Surrogate-model predictions

We ran estimated r²SCAN+rVV10 on a film of rhombohedral NaRhO2(10-14) on rock-salt NaI(100) and found that its work of separation is 0.44 J/m^2.
When I41/amd Mo2N(001) on P63/mmc Lu(10-10) is calculated with estimated r²SCAN+rVV10, the work of separation is 3.58 J/m^2.